# Learned estimates of DFT results

At the ML-r²SCAN+rVV10 level, single-layer platinum ditelluride in contact with nickel(100) shows a unrelaxed work of separation of 1.89 J/m².
At the ML-r²SCAN+rVV10 level, single-layer α-In<sub>2</sub>Se<sub>3</sub> (octahedral indium down) in contact with titanium nitride (100) shows a unrelaxed work of separation of 1.04 J/m².
At the ML-r²SCAN+rVV10 level, single-layer gallium selenide in contact with niobium(110) shows a unrelaxed work of separation of 3.68 J/m².
According to ML-r²SCAN+rVV10, single-layer bismuth oxybromide in contact with bismuth(01-12) has a unrelaxed work of separation of 0.25 J/m².